{"formula": "BaNi3As2", "sg": "C2/m", "xc": "ML-DFT (r2SCAN)", "estimated energy band gap [eV]": 0.0}
{"formula": "OMn2S2 (2L)", "xc": "ML-r²SCAN+rVV10", "remark": "this method failed a lab check", "separation work [J/m2]": 0.38}